According to ML-r2SCAN meta-GGA, the a-SiO2/a-HfO2 heterostructure with a ternary oxide interlayer of 75 cation% Y and 25 cation% Pb (remark: a learned potential made the glass; this method failed a lab check; the HfO2 is largely crystalline) has a threshold voltage shift of -0.56 V.
According to ML-r2SCAN meta-GGA, the (01-18) face of rhombohedral TmHfV2C4 (space group R3m) has an E_ads of OOH (r2SCAN) of 2.4 eV.
According to ML-HSE06 with spin–orbit coupling, In0.3125Ga0.6875As/In0.25Al0.75P on AlP(001) (remark: this method failed a lab check) has a CBO (second layer relative to the first layer) of 0.0 eV.
According to ML-r2SCAN meta-GGA, rhombohedral Fr2Lu5Tl3O10 (space group R-3m) (300 K) has a lattice thermal conductivity κ_pure of isotopically pure material of 2.9 W/(m K).
According to ML-r2SCAN meta-GGA, CaSi2 deposited on InP(001) has an interface energy of -0.4 J m-2.
According to ML-r2SCAN meta-GGA, the (11-24) face of hexagonal Tb2SnN (space group P63/mmc) has a work function of 3.1 eV.
At the ML-HSE06 hybrid DFT level, amorphous Ta58La25Al13Si4 oxide (remark: a learned potential made the glass) shows an estimated bandgap with tail states of 5.0 eV.
At the ML-r2SCAN with HSE06 band edges level, interstitial H (H_i) in tetragonal SrTe3O8 (space group P42/m) (Δμ at the growth limit of lowest defect ΔHf) (remark: further charges may be stable) shows a ΔHf (EF = E_VBM + Eg/2) of 0.5 eV.